Source of all values: a machine-learned model estimating the named method's output, not calculations or measurements. Some random noise has been added.

Estimated capture energy (drop in energy on adding one neutral interstitial to the neutral cluster) for an interstitial Cr atom trapped by a dopant-vacancy complex of composition NV in diamond-cubic germanium (ML-HSE06 hybrid DFT): 3.93 eV.
The dopant segregation energy (positive if the dopant prefers the semiconductor interior to every interface site) for the YGe/silicon(001) heterointerface hosting substitutional Bi (remark: an idealized interface), according to ML-r2SCAN meta-GGA, is about -1.03 eV.
For S on the Si sublattice at an interface site in the a-Nb0.9Ti0.1O2.45/SiGe(001) stack (remark: an idealized interface; a learned potential made the glass), we find the ML-r2SCAN meta-GGA segregation energy per dopant atom to be -1.4 eV.
Modelling Te at a site normally held by Si at the plane of contact between AuSn and silicon(001) (remark: an idealized interface) with ML-r2SCAN meta-GGA, one finds that the best-site segregation energy (interface minus semiconductor interior) is -2.24 eV.
